Machine-learning estimates, not calculations

According to estimated HSE06 hybrid DFT, Ca_B–C_B in h-boron nitride has a binding energy (energy cost of separating the pair) for (C_B–Ca_B)^{••} formed from C_B^{•} + Ca_B^{•} of 0.26 eV.